These calculated values have been blurred a little, so none is exact.

For the free energy of segregation to grain boundaries of a solid solution of hafnium in copper at a temperature of 600 K, approximate DFT (r2SCAN) yields about -0.7 eV.
Our approximate DFT (r2SCAN) estimate of the free energy of segregation to grain boundaries for a solid solution of tellurium in nickel at a temperature of 800 K is -1.1 eV.
What does approximate DFT (r2SCAN) give for the free energy of segregation to grain boundaries of a solid solution of vanadium in rhodium at a temperature of 800 K? -0.28 eV.
Modelling a solid solution of tin in tungsten at a temperature of 550 K with approximate DFT (r2SCAN), one finds that the free energy of segregation to grain boundaries is about -1.60 eV.
Within approximate DFT (r2SCAN), the free energy of segregation to grain boundaries for a solid solution of gold in tantalum at a temperature of 650 K comes to -0.3 eV.
With exchange and correlation described by approximate DFT (r2SCAN), the free energy of segregation to grain boundaries for a solid solution of tantalum in platinum at a temperature of 500 K is about -0.2 eV.
The free energy of segregation to grain boundaries for a solid solution of vanadium in tungsten at a temperature of 850 K, according to approximate DFT (r2SCAN), is about 0.1 eV.
As for a solid solution of boron in silver at a temperature of 900 K, the free energy of segregation to grain boundaries with approximate DFT (r2SCAN) comes out at -0.22 eV.
Method: approximate DFT (r2SCAN); property: free energy of segregation to grain boundaries; structure: a solid solution of antimony in titanium at a temperature of 450 K; value: about -0.3 eV.
At the approximate DFT (r2SCAN) level, the free energy of segregation to grain boundaries for a solid solution of tin in platinum at a temperature of 700 K is about -0.1 eV.
Question: For a solid solution of indium in rhodium at a temperature of 500 K, what is the free energy of segregation to grain boundaries in approximate DFT (r2SCAN)? Answer: about -0.7 eV.
Method: approximate DFT (r2SCAN); property: free energy of segregation to grain boundaries; structure: In in Ni at 550 K; value: about -0.63 eV.
This section concerns a solid solution of molybdenum in rhodium at a temperature of 500 K, whose free energy of segregation to grain boundaries in approximate DFT (r2SCAN) is -0.19 eV.
